Source of all values: a machine-learned model estimating the named method's output, not calculations or measurements. Some random noise has been added.

If you need the association energy (energy released on pairing, with all species neutral) for Mg at a site normally held by Si and a substitutional vanadium atom in adjacent positions in the Si (Fd-3m) lattice, ML-estimated HSE06 gives about 2.00 eV.
As for SiGe, ordered as zinc blende (the real alloy is random) with Pd substituting for Ge sitting right next to one Cd atom in place of a host Ge atom, the binding energy (energy released when two neutral defects form a neutral pair) with ML-estimated HSE06 comes out at 0.5 eV.
We report the ML-estimated HSE06 defect-pair binding energy (all species neutral, positive for attraction) for a complex of a substitutional Sc atom and one Fe atom in an interstitial position at nearest-neighbour separation in silicon as 2.0 eV.
Checked the ML-estimated HSE06 interstitial detachment energy (cost of moving the added interstitial far from the cluster, all species neutral) for Si (Fd-3m) containing Fe at an interstitial site attached to the Bi2V cluster and got 2.1 eV.
The ML-estimated HSE06 result for the trap binding energy (last interstitial only, all species neutral, positive if trapped) of an extra Li atom between lattice sites trapped by a vacancy whose nearest neighbours include one As in Si (Fd-3m) is 1.7 eV.
Note that the ML-estimated HSE06 defect-pair binding energy (all species neutral, positive for attraction) for Sc occupying one Si site and one Au atom in an interstitial position side by side in silicon is about 3.2 eV.
